Machine-learning estimates, not calculations

LaRh (010) deposited on TiB2 (0001) was studied in ML-predicted r²SCAN+rVV10, where its separation work equals 3.2 J m-2.